Estimates, from a fitted model

Each compound, then its ML-estimated polycrystalline bulk modulus [GPa]
Pd2Sc4La2O13 167
Ga4In2Zn3Se12 43.2
SnSiTe 36.7
Mg3SnGe4O12 109
Ru0.19Cr0.81As2 (Pnnm, #58) 124
Er0.9Lu0.1 (P63/mmc, #194) 44.7
Ti0.5Nb0.5C0.98 272
Ti3GeO8 207
Li13O4 40.7
Ta3In0.18Pb0.72 172
NdK4Br7 14.2
Ag3VSe4 (Pmn21) 25.6
AgB3Mo2O13 36.9
NiMoC2 272
AgInPr 66
La2(SO4)3 57
ReInCa2Si6 96
V2DyCs3O8 44.6
La1.9Bi0.1Ir2O7 177
Be3Al1.93Cr0.07Si6O18 174
strontium hexafluorozirconate (SrZrF6) 40.7
Y0.9Ho0.1 41.1
Tl4Te3 24.5
RuLu6O12 160